A fitted model's guesses for real and hypothetical materials.

ML-r2SCAN meta-GGA run on NiPt electrode on ZrO2, interfacial oxygen 7 nm⁻² (remark: a learned potential made the glass; this method failed a lab check) finished: WF_eff = 5.81 eV
ML-r2SCAN meta-GGA run on V4Cr8AsP2C9 in R3m, (20-25) surface finished: work function φ = 4.47 eV
ML-r2SCAN+rVV10 run on Ac2W2O9 in P1 finished: ΔHf = -3.08 eV atom⁻¹
ML-r2SCAN meta-GGA run on (10-12)-oriented N2Se2Zr3 surface in P6_3/mmc finished: work function φ = 3.61 eV
ML-HSEsol run on Be3FeMgMn3Te8 in P-1 finished: predicted energy band gap = 1.57 eV
ML-r2SCAN meta-GGA run on Ag7B8Fe2PdW6 in Amm2 finished: ΔHf = -0.11 eV atom⁻¹
ML-r2SCAN meta-GGA run on amorphous magnesium aluminum tantalum oxide (Mg0.49Al0.36Ta0.15O1.405) (remark: a learned potential made the glass) finished: formation energy = -2.98 eV atom⁻¹
ML-r2SCAN with HSE06 band edges run on Zr5Si3/β-Ga2O3(001) stack (remark: this method failed a lab check) finished: n-type Schottky barrier = -0.04 eV
ML-r2SCAN meta-GGA run on a-Ti20.8Si14.5O53.1N11.7 (remark: a learned potential made the glass) finished: DC dielectric constant = 14.8
ML-HSE06 + spin-orbit coupling run on Al0.6875Ga0.3125Sb/In0.25Al0.4375Ga0.3125As0.3125Sb0.6875 on GaP(001) (remark: this method failed a lab check) finished: band offset CBM(second layer) − CBM(first layer) = 0.17 eV
ML-r2SCAN+rVV10 run on GeTe4Tm2 in P4_122 finished: shear modulus of elasticity = 22.7 GPa
ML-r2SCAN+U run on LaO4SiY in Pm, T/K = 300 finished: lattice thermal conductivity κ_pure of isotopically pure material = 4.0 W/mK